These calculated values have been blurred a little, so none is exact.

Result for a-Mo$_{0.33}$Si$_{0.67}$/Si (contact sample 3, dopant: Sn_Si, plane 3, site 1, NN: 4 Si), approximate HSE06 with spin–orbit coupling level, segregation energy with respect to a bulk site: 0.04 eV.
We report the approximate HSE06 (VASP, unrelaxed, k points: 2) segregation energy with respect to a bulk site for P for Si in the film (site 2, with 2 Ti and 4 Si as neighbours) at a contact of amorphous Ti0.50Si0.50 on Si, sample 8 as about -0.21 eV.
Next is the phosphorus impurity replacing the silicon atom at site 1 (surrounded by 4 Si) in atomic layer 4 of sample 3 of an amorphous Ni$_{0.50}$(Si,Ge)0.50 contact to Si$_{0.5}$Ge$_{0.5}$, where approximate r2SCAN (VASP, unrelaxed, k points: 4) puts the segregation energy with respect to a bulk site at -0.6 eV.
In the approximate HSE06 with spin–orbit coupling description of an amorphous Ti$_{0.50}$Si$_{0.50}$ contact on Si (sample 7) with As in place of the Si atom at site 3 in the film (adjacent to 7 Ti and 1 Si), the segregation energy with respect to a bulk site is -0.9 eV.
The entry for sample 4 of Si$_{0.5}$Ge$_{0.5}$ contacted by amorphous Ti$_{0.33}$(Si,Ge)0.67 with the Si atom at site 1 of plane 3 (adjacent to 3 Ge and 1 Si) replaced by Se records the approximate HSE06 with spin–orbit coupling segregation energy with respect to a bulk site as -1.65 eV.
